# Surrogate-model predictions (not simulated directly)

## NaSrCaSi4O10F (space group P-1), V_F
ML-r2SCAN with HSE06 band edges results
remark: further charges may be stable
trap level E$_t$ − E$_v$ (0/−): 5.9 eV

## bilayer SbS2
ML-r2SCAN+rVV10 results
remark: this method failed a lab check
work of separation: 0.32 J/m²

## a-SiO$_2$/a-HfO$_2$ interface with Ho–In oxide interlayer (cation ratio 75:25)
ML-r2SCAN results
remark: a learned potential made the glass; this method failed a lab check; the HfO2 is largely crystalline
ΔVt: -0.28 V

## RhCoSi (space group Pnma, No. 62)
ML-r2SCAN results
predicted electronic band gap: 0.0 eV

## glassy Sn–In–Zn–Ga–O (15.5 at.% Sn, 11.2 at.% In, 8.9 at.% Zn, 3.1 at.% Ga and 61.3 at.% O)
ML-r2SCAN+rVV10 results
remark: a learned potential made the glass
E$_{form}$: -1.7 eV/atom

## Cu$_2$MgGe (space group P6$_3$/mmc, No. 194)
ML-r2SCAN results
plasma frequency: 5.7 eV

## CsScBP$_2$O$_9$H (space group P2$_1$/c, No. 14)
ML-r2SCAN results
predicted electronic band gap: 5.6 eV

## TiCaCu$_2$O$_4$ (space group P2/m, No. 10)
ML-r2SCAN+U results
ε$_{inf}$: 5.9

## Ti$_4$BO (space group I-4m2, No. 119)
ML-r2SCAN results
shear modulus μ: 99 GPa

## YIF$_8$ (space group P2$_1$, No. 4), (10-3) surface plane
ML-r2SCAN+rVV10 results
ionization energy: 9.1 eV

## amorphous Nb85Pb8Ge7 oxide
ML-r2SCAN results
remark: a learned potential made the glass
static dielectric constant ε$_0$: 22

## Ga$_3$Co$_2$Nd (space group Cmcm, No. 63)
ML-r2SCAN results
remark: 4f levels left out
predicted electronic band gap: 0.0 eV